Estimated by a model fitted to DFT

[ML-hybrid DFT (HSE06)] carbon (C) (Fd3̄m), As_C-Ga_C (remark: shallow levels aren't counted): trap level E_t − E_v (+/0) = 0.93 eV
[ML-predicted DFT (r2SCAN)] wurtzite gallium nitride (P6₃mc), interstitial tungsten (Wᵢ) diffusion, +6 charge state: migration barrier = 2.09 eV
[surrogate DFT (r2SCAN)] Ga2O3 (C2/m), Ag migration by the interstitial mechanism, β-phase, charge +2: migration barrier = 0.29 eV
[surrogate hybrid DFT (HSE06)] baddeleyite-type hafnium oxide, Fe_Hf-Zr_Hf (remark: shallow levels aren't counted): trap level E_t − E_v (0/−) = 1.14 eV
[surrogate hybrid DFT (HSE06)] hafnon (hafnium silicate), Cd_Si-Zr_Hf (remark: shallow levels aren't counted): trap level E_t − E_v (+/0) = 0.53 eV
[ML-DFT (r2SCAN)] 4H-silicon carbide (P6₃mc), interstitial zirconium (Zrᵢ) diffusion, +1 charge state: migration barrier = 2.27 eV
[surrogate hybrid DFT (HSE06)] corundum (alumina), F_O-Nb_Al (remark: shallow levels aren't counted): trap level E_t − E_v (3+/2+) = 3.24 eV
[ML-hybrid DFT (HSE06)] disilicon dinitride oxide (Si₂N₂O) (Cmc2₁), N_O-Re_Si: pair binding energy (energy released on pairing) for N_O⁰ + Re_Si⁺ ⇌ (N_O–Re_Si)⁺ = 1.79 eV
[estimated hybrid DFT (HSE06)] ordered ferroelectric Hf₀.₅Zr₀.₅O₂ (Pc), interstitial silicon (Siᵢ) diffusion, neutral: migration barrier = 1.27 eV
[surrogate hybrid DFT (HSE06)] zircon-type ZrSiO₄, Ti_Zr-Niᵢ: pair binding energy (energy released on pairing) for E_F at the VBM = 0.29 eV
[estimated hybrid DFT (HSE06)] monoclinic zirconia, La_Zr-Lu_Zr: pair binding energy (energy released on pairing) for neutral pair from neutral constituents = 1.01 eV
[ML-hybrid DFT (HSE06)] C-type yttrium oxide, S_O-Y_O (remark: shallow levels aren't counted): trap level E_t − E_v (−/2−) = 5.6 eV
[ML-DFT (r2SCAN)] rock-salt tantalum carbide (Fm3̄m), diffusion of the Zr_Ta-V_Ta complex: migration barrier = 4.98 eV
[surrogate DFT (r2SCAN)] fluorite-type calcium fluoride (Fm3̄m), interstitial bromine (Brᵢ) diffusion, +1 charge state: migration barrier = 1.12 eV
[estimated hybrid DFT (HSE06)] Ge (Fd-3m), vanadium migration by the interstitial mechanism, diamond-cubic, charge 0: migration barrier = 0.95 eV
[ML-estimated hybrid DFT (HSE06)] zinc oxide, substitutional Mg impurity at the Zn site paired with a substitutional B impurity at the Zn site: pair binding energy (energy released on pairing) for neutral pair from neutral constituents = 0.04 eV
[surrogate hybrid DFT (HSE06)] wurtzite AlN (P63mc), Be on Al's site next to K on Al's site: pair binding energy (energy released on pairing) for E_F at midgap = -0.44 eV
[ML-estimated hybrid DFT (HSE06)] tetragonal strontium titanate (I4/mcm), Al_Sr-Mg_Ti (remark: shallow levels aren't counted): trap depth E_c − E_t (+/−) = 2.57 eV
[surrogate hybrid DFT (HSE06)] cubic indium oxide, Ga_In-V_O: pair binding energy (energy released on pairing) for Ga_In⁰ + V_O²⁺ ⇌ (Ga_In–V_O)²⁺ = 0.49 eV
[ML-hybrid DFT (HSE06)] β-silicon nitride (P6₃/m), interstitial indium (Inᵢ) diffusion, +3 charge state: migration barrier = 0.16 eV
[ML-estimated hybrid DFT (HSE06)] cubic gallium phosphide, Mo_Ga-S_P (remark: shallow levels aren't counted): trap level E_t − E_v (2+/+) = 0.64 eV
[ML-estimated hybrid DFT (HSE06)] zinc-blende CdTe (F-43m), Hf on Cd's site next to Si on Te's site: pair binding energy (energy released on pairing) for neutral pair from neutral constituents = 3.1 eV
[ML-estimated hybrid DFT (HSE06)] boron nitride (BN) (F4̄3m), F_N-Ta_B: pair binding energy (energy released on pairing) for neutral pair from neutral constituents = 3.2 eV
[ML-hybrid DFT (HSE06)] ZB gallium arsenide, Mo_Ga-Sn_Ga (remark: shallow levels aren't counted): trap level E_t − E_v (+/0) = 0.91 eV